Compound & Space group & System & Theory & Remark & Result \\
\hline
Eu₅P₃O₁₂Cl (101̄0) & P6₃/m, hexagonal & - & ML-r²SCAN & - & surface energy 0.7 J/m² \\
Cd₅SrPo₃O₁₂ (100) & Pmmn, orthorhombic & - & an ML model of the study of adsorption in HSE06 (starting from r2SCAN's structures) & - & adsorption energy of OH by HSE06 1.7 eV \\
Ga₀.₉B₀.₁O₀.₆N₀.₆/1L WS₂ interface & - & - & ML-r2SCAN with hybrid band edges & a learned potential made the glass; this method failed a lab check & electron barrier 0.0 eV \\
glassy Sr-Si-Al-O (cation ratio Sr:Si:Al = 60:34:6) & - & - & ML-r²SCAN & a learned potential made the glass & formation energy -3.2 eV/atom \\
In₂SrBaCl₆ & Cc, monoclinic & - & ML-HSE06 & - & estimated band gap 4.1 eV \\
MgLa₂Si₂ (111) & P4₂/mmc, tetragonal & - & ML-r²SCAN & - & surface energy 1.1 J/m² \\
glassy indium-antimony-tellurium-selenium (8 at.% In, 9 at.% Sb, 44 at.% Te and 39 at.% Se) & - & - & ML-r2SCAN+rVV10 & a learned potential made the glass & Young's modulus 21 GPa \\
CaAg6Si2 & P4/mmm & - & ML-r²SCAN & - & plasma frequency 5.5 eV \\
1L Sb₂Te₃/Y (0001) & - & - & ML-r2SCAN+rVV10 with HSE06 band edges & this method failed a lab check & electron barrier -0.1 eV \\
Cs2Li14Pd3O14 & Immm & - & ML-r²SCAN & - & mean electron effective mass 3 electron masses \\
BiBaK & F4̄3m, cubic & one potassium and one barium atom with their lattice sites swapped, charge: 0 & ML-r2SCAN+rVV10 & - & energy to exchange two nearby atoms 0.2 eV \\
Ga3Sn5 & P4/mmm & - & ML-r2SCAN+rVV10 & - & bulk modulus 56 GPa \\
glassy Y/Nb-doped Ta₂O₅ (15 cation % Y and 6 cation % Nb) & - & - & ML-r2SCAN with HSE06's shift & a learned potential made the glass; this method failed a lab check & estimated Tauc gap 4.6 eV \\
Ti4RuGe & P1 & (01-1) surface & ML-r²SCAN & - & surface energy 2.0 J/m² \\
BeCl₂ & Ibam, orthorhombic & O substitutional on Cl (OCl) & ML-DD-RSH-CAM & further charges may be stable & transition level above valence band (0/-1) 4.1 eV \\
V₂AlTiBO₈ & P2₁/c, monoclinic & - & ML-r2SCAN+U & - & hole mass 12 m_e \\